Estimates for ideal, clean interfaces

Calculations on TaNi2(110) (I4/mmm) grown on SrZnF4(112) (I4_1/a) with ML-predicted r2SCAN+rVV10 (remark: this method failed a lab check: work of separation) yield a work of separation of 1.5 J/m^2.

With ML-predicted r2SCAN+rVV10, we obtain for Cs2O(0001) (R-3m) grown on MgPSe3(0001) (R-3) a work of separation of 0.3 J/m^2.

With ML-predicted r2SCAN+rVV10, we obtain for V(100) (Im-3m) grown on Dy2O3(110) (Ia-3) (remark: this method failed a lab check: work of separation) a work of separation of 2.2 J/m^2.

With ML-predicted r2SCAN+rVV10, we obtain for the B-ended MoB2(0001)/Zr(0001) interface (remark: this method has passed no lab check, and failed one on pairs that react) a work of separation of 5.8 J/m^2.

Calculations on KHgF3(100) (Pm-3m) grown on Ca4As2O(001) (I4/mmm) with ML-predicted r2SCAN+rVV10 yield a work of separation of 2.8 J/m^2.

Calculations on Ni(001) on W2C(111) (ζ-Fe2N structure) with ML-predicted r2SCAN+rVV10 (remark: this method has passed no lab check, and failed one on pairs that react) yield a work of separation of 4.2 J/m^2.

Calculations on Er(10-10) (P6_3/mmc) grown on YSi2(001) (I4_1/amd) with ML-predicted r2SCAN+rVV10 yield a work of separation of 2.9 J/m^2.

Calculations on Pm-3n Nb3Sn(100) on P63/mmc Hf(0001) with ML-predicted r2SCAN+rVV10 yield a work of separation of 3.9 J/m^2.

With ML-predicted r2SCAN+rVV10, we obtain for Fm-3m ThGe(100) on Fm-3m Pt(100) a work of separation of 4.3 J/m^2.

With ML-predicted r2SCAN+rVV10, we obtain for Pnnm PtGe2(010) on Fm-3m Cu(100) a work of separation of 2.6 J/m^2.

Calculations on Nb4AlC3(0001) (P6_3/mmc) grown on ZrIr3(100) (Pm-3m) with ML-predicted r2SCAN+rVV10 yield a work of separation of 6.3 J/m^2.

Calculations on Pm-3m ScRh3(100) on I41/amd ThCl4(001) with ML-predicted r2SCAN+rVV10 (remark: this method failed a lab check: work of separation) yield a work of separation of 1 J/m^2.